formula; symmetry; case; method; remark; result
Al2Se2S; Imm2, no. 44; -; ML-HSE06; -; estimated band gap 3.12 eV
Au2InGa; Pmmn; -; ML-r²SCAN; -; estimated band gap 0.00 eV
NbB/In2AsP(001); -; -; ML-r²SCAN with HSE06 band edges; this method failed a lab check; electron barrier 0.03 eV
SrHf(AsO4)2; P-3, no. 147; -; ML-HSE06; -; estimated band gap 5.96 eV
interface of β-Al1.5In0.25Ga0.25O3 with β-Al0.25In0.25Ga1.5O3 grown on β-Al0.75Ga1.25O3(−201); -; -; an ML model of a dielectric-dependent hybrid + spin-orbit coupling; this method failed a lab check; hole barrier from the first layer into the second -0.31 eV
two-layer Mo6LiTe6; -; -; ML-r²SCAN+rVV10; this method failed a lab check; work of separation 0.339 J/m²
BiSbTe3; P2/m, no. 10; Sb-site vacancy, defect formation energy minimized over growth conditions; ML-r²SCAN+rVV10 with HSE06 band edges; further charges may be stable; formation energy with Fermi level in mid gap 0.20 eV
La3Se4/diamond(111); -; -; ML-r²SCAN; -; interface energy 3.58 J/m²
CrTe2F6; P-1, no. 2; (100) surface; ML-r²SCAN+rVV10; -; surface energy 0.21 J/m²
NaCaAsO4; Fdd2; -; ML-r²SCAN; -; formation energy -2.27 eV per atom
Zr3Ru5B2; P4/mbm, no. 127; -; ML-r²SCAN; -; plasma frequency 3.32 eV
YPt3/Ga2AsSb(001); -; -; ML-r²SCAN; -; interface energy 0.13 J/m²
Ag4WO5; P-1, no. 2; -; ML-r²SCAN, quasi-harmonic to first order; -; mean linear thermal expansion at 300 K by r2SCAN 12.5 10⁻⁶/K
HfBeB2; Pnma, no. 62; -; ML-r²SCAN; -; bulk modulus 208 GPa
Hf3Sc3Tl2; P63/mmc; -; ML-PBEsol; -; phonon-limited resistivity at 300 K 101 μΩ cm
Cu2InSn2; C2/c, no. 15; -; ML-HSE06; -; estimated band gap 0.00 eV
Pm-3n V3Sn(110) deposited on P4_2/nmc HfO2(100), coincidence cell 3; -; -; ML-r²SCAN+rVV10; this method failed a lab check; work of separation 2.76 J/m²
Fm-3m Ni(100) deposited on P4/mmm NbIr(101); -; -; ML-r²SCAN+rVV10; this method failed a lab check; work of separation 4.95 J/m²
amorphous Hf0.8Ti0.2O2–GaN interface; -; -; ML-r²SCAN with hybrid band edges; "a learned potential made the glass; this method failed a lab check"; electron barrier 1.38 eV
YbMnGe; P-62m, no. 189; -; ML-r²SCAN; -; plasma frequency 1.09 eV
BaCoAgP; P4/nmm; -; ML-r²SCAN; -; formation energy -0.61 eV per atom
interface of Si0.15625Ge0.84375 with In0.625Ga0.375As0.1875P0.8125 grown on Ge(110); -; -; ML-HSE06 + spin-orbit coupling; this method failed a lab check; hole barrier from the first layer into the second 0.68 eV
P6_3mc ZnO(10-10)/P-3m1 SrMg2Sb2(0001) stack; -; -; ML-r²SCAN+rVV10 with HSE06 band edges; -; valence offset (film less substrate) -2.38 eV
Cs2Nb2Te4PtPb2; P2_1, no. 4; -; ML-r²SCAN+rVV10; -; hole mass 1.48 m_e
amorphous (SnO2)0.81(In2O3)0.155(Al2O3)0.036; -; -; ML-r²SCAN+rVV10; a learned potential made the glass; density 6.53 g/cm³
LaGaTeO6; P-31c; (10-12) surface, from the bulk band edges; ML-r²SCAN; -; ionization energy 7.60 eV
YSc2Nb3O9; Ibca, no. 73; -; ML-r²SCAN; -; shear modulus 82 GPa
Ta2Ni4Ir3Al6; R3m, no. 160; (11-20) surface; ML-r²SCAN; -; work function 4.78 eV
Ga2Cu3; Pbcn; -; ML-r²SCAN; -; estimated band gap 0.00 eV
R-3m MoB2(10-14)/Pnna SnWO4(010); -; -; ML-r²SCAN+rVV10 with HSE06 band edges; this method failed a lab check; electron barrier 0.21 eV
MgScNi3Pt3; I2_13, no. 199; -; ML-r²SCAN; -; plasma frequency 3.06 eV
Mo(Al) alloy at 900 K; -; -; ML-r²SCAN; -; free energy of segregation to grain boundaries -0.22 eV